Machine-learning estimates, not calculations

ML-predicted r2SCAN+rVV10 run on cubic Pd3Sn(111)/rhombohedral CdCl2(0001) (remark: this method failed a lab check: work of separation) finished: interface separation energy = 0.41 J m⁻²
ML-predicted r2SCAN+rVV10 run on P63/mmc CuS(0001) on P-31m Li2ZrF6(10-11) (remark: this method failed a lab check: work of separation) finished: interface separation energy = 0.29 J m⁻²
ML-predicted r2SCAN+rVV10 run on WC-type MoP(0001)/tetragonal CoSn2(100) finished: interface separation energy = 2.9 J m⁻²
ML-predicted r2SCAN+rVV10 run on F-43m GaAs(110) on P-3m1 CaMg2Bi2(0001) finished: interface separation energy = 0.76 J m⁻²
ML-predicted r2SCAN+rVV10 run on tetragonal FePt(101)/cubic Pd3Sn(110) finished: interface separation energy = 2.86 J m⁻²
ML-predicted r2SCAN+rVV10 run on hexagonal Ta2AlC(0001)/cubic CdF2(110) (remark: this method failed a lab check: work of separation) finished: interface separation energy = 2.42 J m⁻²
ML-predicted r2SCAN+rVV10 run on cubic Na2S(111)/orthorhombic GeSe(100) finished: interface separation energy = 0.32 J m⁻²
ML-predicted r2SCAN+rVV10 run on Ta(110) on NbC(001) (rock salt structure) (remark: this method has passed no lab check, and failed one on pairs that react) finished: work of interfacial separation per unit area = 3.94 J m⁻²
ML-predicted r2SCAN+rVV10 run on Fm-3m NdSb(100) on C2/c GdNbO4(110) (remark: this method failed a lab check: work of separation) finished: interface separation energy = 1.05 J m⁻²
ML-predicted r2SCAN+rVV10 run on I4/mmm Pt2Si(100) on P-3m1 MgI2(01-11) (remark: this method failed a lab check: work of separation) finished: interface separation energy = 0.73 J m⁻²
ML-predicted r2SCAN+rVV10 run on orthorhombic NbB(010)/tetragonal Ba2ZrO4(001) (remark: this method failed a lab check: work of separation) finished: interface separation energy = 1.06 J m⁻²
ML-predicted r2SCAN+rVV10 run on cubic RbI(110)/cubic Cs2SnCl6(110) finished: interface separation energy = 0.27 J m⁻²
ML-predicted r2SCAN+rVV10 run on orthorhombic Ru2Si(010)/half-Heusler NbFeSb(110) (remark: this method failed a lab check: work of separation) finished: interface separation energy = 3.96 J m⁻²
ML-predicted r2SCAN+rVV10 run on Ccce AuSn4(001) on Cmcm Zr3AlN(001) finished: interface separation energy = 2.11 J m⁻²
ML-predicted r2SCAN+rVV10 run on P6/mmm HfB2(10-11) on Pm-3m NiAl(110) finished: interface separation energy = 3.17 J m⁻²
ML-predicted r2SCAN+rVV10 run on P6422 TaSi2(0001) on Pbam Y4C5(010) finished: interface separation energy = 3.16 J m⁻²